Learned estimates of DFT results (not calculations).

We ran ML-r2SCAN with HSE06's shift on amorphous Ge45Ga15Se40 (remark: a learned potential made the glass; this method failed a lab check) and found that its estimated Tauc gap energy E_T is 0.72 eV. We ran ML-r2SCAN with HSE06's shift on TaBaNbOx glass (Ta:Ba:Nb = 69:25:6) (remark: a learned potential made the glass; this method failed a lab check) and found that its estimated Tauc gap energy E_T is 4.76 eV. When amorphous P16Te66S18 is calculated with ML-r2SCAN with HSE06's shift (remark: a learned potential made the glass; this method failed a lab check), the estimated Tauc gap energy E_T is 0.61 eV. When HfYLaAlOx glass (Hf:Y:La:Al = 51:31:14:4) is calculated with ML-r2SCAN with HSE06's shift (remark: a learned potential made the glass; this method failed a lab check), the estimated Tauc gap energy E_T is 5.51 eV. We ran ML-r2SCAN with HSE06's shift on NaBaMgOx glass (Na:Ba:Mg = 71:18:11) (remark: a learned potential made the glass; this method failed a lab check) and found that its estimated Tauc gap energy E_T is 3.20 eV. We ran ML-r2SCAN with HSE06's shift on InSrGeOx glass (In:Sr:Ge = 53:32:15) (remark: a learned potential made the glass; this method failed a lab check) and found that its estimated Tauc gap energy E_T is 2.81 eV. When amorphous Si46Hf38La16 oxynitride with 36% N is calculated with ML-r2SCAN with HSE06's shift (remark: a learned potential made the glass; this method failed a lab check), the estimated Tauc gap energy E_T is 4.17 eV. We ran ML-r2SCAN with HSE06's shift on Sb–Te–Se–S glass (39 at.% Sb, 35 at.% Te, 7 at.% Se and 19 at.% S) (remark: a learned potential made the glass; this method failed a lab check) and found that its estimated Tauc gap energy E_T is 0.92 eV. When Ga–Ge–Te–Se glass (19 at.% Ga, 26 at.% Ge, 21 at.% Te and 34 at.% Se) is calculated with ML-r2SCAN with HSE06's shift (remark: a learned potential made the glass; this method failed a lab check), the estimated Tauc gap energy E_T is 0.91 eV. When HfLaZrOx glass (Hf:La:Zr = 47:47:6) is calculated with ML-r2SCAN with HSE06's shift (remark: a learned potential made the glass; this method failed a lab check), the estimated Tauc gap energy E_T is 5.37 eV. When Si-Al-O-N glass (cation ratio Si:Al = 83:17, N/(N+O) = 0.4) is calculated with ML-r2SCAN with HSE06's shift (remark: a learned potential made the glass; this method failed a lab check), the estimated Tauc gap energy E_T is 5.41 eV. We ran ML-r2SCAN with HSE06's shift on In–Ge–Se glass (43 at.% In, 10 at.% Ge and 47 at.% Se) (remark: a learned potential made the glass; this method failed a lab check) and found that its estimated Tauc gap energy E_T is 0.64 eV.